Estimated by a model fitted to DFT

formula; space group; system; functional; remark; result
zinc-blende GaP; F-43m, No. 216; defect pair of a P-site vacancy and a K-for-Ga substitution; surrogate DFT-HSE06; -; association energy (positive if bound) for K_Ga (q = 0) + V_P (q = +1) -> (K_Ga-V_P) (q = +1) 2.88 eV
HfZrO₄; Pc, No. 7; defect pair of a Zr-site vacancy and a W-for-Hf substitution, chemically ordered alloy; estimated DFT-HSE06; -; association energy (positive if bound) for W_Hf (q = 0) + V_Zr (q = -4) -> (W_Hf-V_Zr) (q = -4) 0.22 eV
wurtzite GaN; -; defect pair of the K interstitial and a Ga interstitial; ML-estimated DFT-HSE06; shallow levels aren't counted; (2+/0) level relative to the valence band maximum 2.98 eV
o-HfO₂; Pca2₁, No. 29; defect pair of a S-for-O substitution and a Ba-for-Hf substitution; ML-predicted DFT-HSE06; shallow levels aren't counted; (4+/2+) level relative to the valence band maximum 1.61 eV
alpha-Al2O3; R-3c; Fe on Al's site next to Zn on Al's site; estimated DFT-HSE06; shallow levels aren't counted; (2+/+) level's depth below the conduction band minimum 7.91 eV
wurtzite AlN; P6₃mc, No. 186; defect pair of a Ge-for-Al substitution and an As-for-N substitution; ML-estimated DFT-HSE06; -; association energy (positive if bound) for Fermi level in the middle of the gap 0.43 eV
alpha-quartz SiO2; P3221; Ca on Si's site next to interstitial N; estimated DFT-HSE06; shallow levels aren't counted; (0/-) level relative to the valence band maximum 2.97 eV
beta-Ga2O3; C2/m; Cl on O's site next to interstitial vanadium (V, which isn't a vacancy); ML-estimated DFT-HSE06; -; association energy (positive if bound) for Cl_O (q = +1) + vanadiumᵢ (q = 0) -> (Cl_O-vanadiumᵢ) (q = +1) 0.04 eV